A fitted model's guesses for possibly hypothetical materials.

- Cu1 Mg1 S3 Ti1 (P2₁2₁2₁, orthorhombic): ML-HSE06 hybrid DFT estimated band-gap energy 1.36 eV